Crystal	Symmetry	Case	Method	Remark	Result
La₂Al₄O₉	Pbam	point defect V_Al[0], under aluminum-rich conditions	ML-DFT-r2SCAN	-	E_f 11.92 eV
Na₄Al₂In₃Ag₆Sb₅S₂₀	Pmn2₁	point defect Agᵢ, under the most favorable growth conditions for the defect	ML-r2SCAN+rVV10 with HSE06 band edges	further charges may be stable	formation energy (EF = Eg/2) 0.71 eV
Hf₂Ga/α-Ga₂O₃(0001) metal-semiconductor junction	-	-	ML-DFT-r2SCAN	-	specific interfacial energy -3.60 J/m2
NiAl(110)–NbN(001) interface	-	-	ML-r2SCAN+rVV10	this method failed a lab check	separation work 2.08 J/m2
TiN/Si(100) metal-semiconductor junction	-	-	ML-r2SCAN with HSE06 band edges	this method failed a lab check	φBn 0.59 eV
CdTe/CdMgTe (Cd fraction 0.4375) interface, pseudomorphic on Cd₀.₅₆₂₅Mg₀.₄₃₇₅Te(001)	-	-	ML-HSE06 with spin–orbit coupling	this method failed a lab check	valence band offset Ev(CdTe) − Ev(Cd₀.₄₃₇₅Mg₀.₅₆₂₅Te) 0.38 eV
a-B₀.₈Dy₀.₂O₁.₅ on top of monolayer WS₂	-	-	ML-r2SCAN with hybrid band edges	a learned potential made the glass; this method failed a lab check; 4f levels left out	conduction band offset Ec(B₀.₈Dy₀.₂O₁.₅) − Ec(WS₂) 2.85 eV
CuZn₁₆Sn₈Si₈P₃₁	P1	-	ML-DFT-r2SCAN	-	high-frequency dielectric constant 11.0
Ho(OH)3	P63/m	-	ML-DFT-r2SCAN	-	effective hole mass 1.16 mₑ
Li₁₂La₃YAs₂P₆	P3̄m1	-	ML-DFT-r2SCAN	-	formation energy -1.18 eV per atom
Pt₃Ga/SiGe(110) metal-semiconductor junction	-	-	ML-r2SCAN with HSE06 band edges	this method failed a lab check	φBn 0.84 eV
Zn₄P₆N₁₂S	I4̄3m	point defect V_Zn[0], under zinc-rich conditions	ML-DFT-r2SCAN	-	E_f 5.92 eV